Surrogate-model predictions

When N replacing an O atom paired with a Zr_O substitution in zircon (ZrSiO4) is calculated with estimated HSE06, the reaction energy gain for N_O(-1) + Zr_O(+4) → N_O–Zr_O(+3) is 3.12 eV.